Estimates, from a fitted model

Columns: ML-estimated indentation hardness [GPa]; ML-estimated formation enthalpy [eV/atom]; ML-estimated thermal conductivity [W/(cm K)]
PtNiEuSrS<sub>4</sub> 2.7 -1.40 0.015
Ti<sub>2</sub>Sc<sub>2</sub>O<sub>7</sub> 11 -3.56 0.032
KH2AsS4 1.0 -0.48 0.013
Mn5Ga3 5.5 -0.19 0.09
Gd<sub>2</sub>SrSe<sub>4</sub> (Pnma, #62) 2.3 -2.18 0.013
CuHoSrS<sub>3</sub> 2.9 -1.92 0.016
W<sub>2</sub>Fe<sub>2</sub>S<sub>5</sub>O<sub>20</sub> 4.3 -1.63 0.027
Ta<sub>0.89</sub>Re<sub>0.11</sub> (Im-3m, #229) 3.9 -0.11 0.34
TlNb<sub>4</sub>Ge<sub>3</sub> 6.2 -0.35 0.08
Mg<sub>4</sub>O<sub>2.6264</sub>S<sub>0.0536</sub> 6.5 -2.35 0.18
Cu<sub>2</sub>C 6.4 0.46 0.26
Ce2BIr2Rh4 5.6 -0.76 0.046
BNbTiVGe 14 -0.69 0.22
Br<sub>2</sub>C 0.8 0.12 0.027
Rh<sub>0.4</sub>Ru<sub>0.6</sub>TiCu<sub>2</sub> 4.9 -0.33 0.26
Ni<sub>10</sub>FeAl<sub>9</sub> 3.4 -0.57 0.43
Mn21Zn25 3.0 -0.11 0.19
MnHfO<sub>4</sub> 15 -2.85 0.042
Nb2AlO 9 -1.28 0.13
Ba<sub>4</sub>O 0.75 -1.08 0.038
La<sub>2</sub>Ho<sub>2</sub>Si<sub>9</sub>Ni<sub>4</sub>Rh<sub>3</sub> 8 -0.88 0.16
Mn<sub>2.15</sub>Ir<sub>4.25</sub>Ru<sub>0.75</sub>B<sub>2</sub> 7.3 -0.35 0.11
W<sub>0.92</sub>Rh<sub>0.08</sub>B<sub>4.2</sub> 35 -0.24 0.46
Zn<sub>0.1</sub>Ga<sub>0.9</sub> 2.5 -0.05 0.44